Estimates for ideal, clean interfaces

InSb(110) [F-43m]/GeSe(001) [Pnma] by ML-estimated r²SCAN+rVV10 -> ideal work of separation (W_sep) 0.3 J m-2
Pnma Nb2C(100) on I-42m Zr3GeO8(001) by ML-estimated r²SCAN+rVV10 (remark: this method failed a lab check: work of separation) -> ideal work of separation (W_sep) 2.9 J m-2
Si3N4(0001) [P63/m]/Li2Se(111) [Fm-3m] by ML-estimated r²SCAN+rVV10 -> ideal work of separation (W_sep) 2.1 J m-2
Ni2In3(01-11) [P-3m1]/Cd(0001) [P63/mmc] by ML-estimated r²SCAN+rVV10 -> ideal work of separation (W_sep) 1.4 J m-2
P63/mmc Tm(0001) on Pm-3m ZrRu(100) by ML-estimated r²SCAN+rVV10 -> ideal work of separation (W_sep) 4.4 J m-2
Ni(001)–WC-terminated W2C(110) interface by ML-estimated r²SCAN+rVV10 (remark: this method has passed no lab check, and failed one on pairs that react) -> separation work 4.4 J m-2
HfGe2(010) [Cmcm]/La2GeI2(0001) [R-3m] by ML-estimated r²SCAN+rVV10 (remark: this method failed a lab check: work of separation) -> ideal work of separation (W_sep) 0.6 J m-2
Rh(100) [Fm-3m]/InBi(001) [P4/nmm] by ML-estimated r²SCAN+rVV10 -> ideal work of separation (W_sep) 2.8 J m-2
HfB2(0001) [P6/mmm]/Co2MnSi(111) [Fm-3m] by ML-estimated r²SCAN+rVV10 -> ideal work of separation (W_sep) 5.1 J m-2
Co(10-10) [P63/mmc]/ZnSe(110) [F-43m] by ML-estimated r²SCAN+rVV10 (remark: this method failed a lab check: work of separation) -> ideal work of separation (W_sep) 1.5 J m-2
P4/mmm MnGa(001) on P-3m1 Li2CeP2(0001) by ML-estimated r²SCAN+rVV10 (remark: this method failed a lab check: work of separation) -> ideal work of separation (W_sep) 1.7 J m-2
Mo2N(001) [I41/amd]/CrSb(10-10) [P63/mmc] by ML-estimated r²SCAN+rVV10 -> ideal work of separation (W_sep) 2.3 J m-2
Pm-3m HfRu(110) on P4/nmm TmOI(001) by ML-estimated r²SCAN+rVV10 (remark: this method failed a lab check: work of separation) -> ideal work of separation (W_sep) 0.8 J m-2
Pt(110) [Fm-3m]/BaTiO3(100) [P4mm] by ML-estimated r²SCAN+rVV10 (remark: this method failed a lab check: work of separation) -> ideal work of separation (W_sep) 1.8 J m-2
Ti(0001) [P63/mmc]/Ta5Si3(101) [I4/mcm] by ML-estimated r²SCAN+rVV10 -> ideal work of separation (W_sep) 4.8 J m-2
Fm-3m CdF2(110) on P21/c Sr2B2O5(101) by ML-estimated r²SCAN+rVV10 -> ideal work of separation (W_sep) 1.1 J m-2
Ir(111) [Fm-3m]/Ba2ZnSb2(010) [Ibam] by ML-estimated r²SCAN+rVV10 (remark: this method failed a lab check: work of separation) -> ideal work of separation (W_sep) 2 J m-2
C2221 Y3TaO7(100) on I-42d CuGaS2(110) by ML-estimated r²SCAN+rVV10 -> ideal work of separation (W_sep) 1 J m-2
ZrGe(110) [Pnma]/YSe(100) [Fm-3m] by ML-estimated r²SCAN+rVV10 -> ideal work of separation (W_sep) 1.3 J m-2
Fm-3m Ir(110) on P63/mmc CuScO2(11-22) by ML-estimated r²SCAN+rVV10 (remark: this method failed a lab check: work of separation) -> ideal work of separation (W_sep) 2.6 J m-2
I4/mmm Bi2O2Se(112) on P42/mnm ZnF2(101) by ML-estimated r²SCAN+rVV10 -> ideal work of separation (W_sep) 0.5 J m-2
Pm-3m YAg(110) on P42/nmc HfO2(101) by ML-estimated r²SCAN+rVV10 (remark: this method failed a lab check: work of separation) -> ideal work of separation (W_sep) 1.6 J m-2
Mo2C(111) [Pbcn]/Mo3Te4(10-11) [R-3] by ML-estimated r²SCAN+rVV10 -> ideal work of separation (W_sep) 2.3 J m-2
Fm-3m LaH2(110) on I41/amd YSi2(101) by ML-estimated r²SCAN+rVV10 -> ideal work of separation (W_sep) 1.5 J m-2